Estimated by a model fitted to DFT

{"formula": "monoclinic MgWO4(110) with a rhombohedral InF3(10-14) overlayer", "xc": "ML-estimated r²SCAN+rVV10", "W_sep [J m-2]": 1.98}
{"formula": "CsCl-type TbZn(111) with a rhombohedral Bi4Se3(0001) overlayer", "xc": "ML-estimated r²SCAN+rVV10", "W_sep [J m-2]": 2.78}
{"formula": "orthorhombic Ag2SO4(011) with a monoclinic Pb2O3(100) overlayer", "xc": "ML-estimated r²SCAN+rVV10", "W_sep [J m-2]": 1.24}
{"formula": "chalcopyrite CaGeN2(001) with an orthorhombic Rb2Se3(010) overlayer", "xc": "ML-estimated r²SCAN+rVV10", "W_sep [J m-2]": 0.63}
{"formula": "orthorhombic Si2N2O(110) with an orthorhombic Ti3B4(001) overlayer", "xc": "ML-estimated r²SCAN+rVV10", "remark": "this method failed a lab check: work of separation", "W_sep [J m-2]": 2.57}
{"formula": "cubic Mg2Ge(111) with an α-Ga(001) overlayer", "xc": "ML-estimated r²SCAN+rVV10", "remark": "this method failed a lab check: work of separation", "W_sep [J m-2]": 1.17}
{"formula": "tetragonal Ba2Nb5O9(001) with a hexagonal Tc(10-10) overlayer", "xc": "ML-estimated r²SCAN+rVV10", "W_sep [J m-2]": 2.23}
{"formula": "cubic Ge(100) with a hexagonal BaAgP(10-10) overlayer", "xc": "ML-estimated r²SCAN+rVV10", "W_sep [J m-2]": 1.39}
{"formula": "Fm-3m Al(111) on R-3m Pt2Te3(0001)", "xc": "ML-estimated r²SCAN+rVV10", "W_sep [J m-2]": 0.7}
{"formula": "Pt(001) on top of Ta-ended TaN(0001) (ε-TaN structure)", "xc": "ML-estimated r²SCAN+rVV10", "remark": "this method has passed no lab check, and failed one on pairs that react", "W_sep [J m-2]": 6.44}
{"formula": "cubic Ir(111) with a tetragonal CrO2(101) overlayer", "xc": "ML-estimated r²SCAN+rVV10", "W_sep [J m-2]": 2.12}
{"formula": "monoclinic Sc2Si2O7(010) with a fluorite CaF2(111) overlayer", "xc": "ML-estimated r²SCAN+rVV10", "W_sep [J m-2]": 1.1}
{"formula": "cubic GaP(110) with a tetragonal AgGaS2(110) overlayer", "xc": "ML-estimated r²SCAN+rVV10", "W_sep [J m-2]": 0.86}
{"formula": "C2/c BiVO4(11-1) on P-3m1 SnSe2(0001)", "xc": "ML-estimated r²SCAN+rVV10", "W_sep [J m-2]": 0.3}
{"formula": "rhombohedral Bi2Se3(0001) with a tetragonal TaAs(101) overlayer", "xc": "ML-estimated r²SCAN+rVV10", "remark": "this method failed a lab check: work of separation", "W_sep [J m-2]": 1.14}
{"formula": "rhombohedral RbDyO2(10-11) with a rhombohedral RbHoO2(10-11) overlayer", "xc": "ML-estimated r²SCAN+rVV10", "W_sep [J m-2]": 1.68}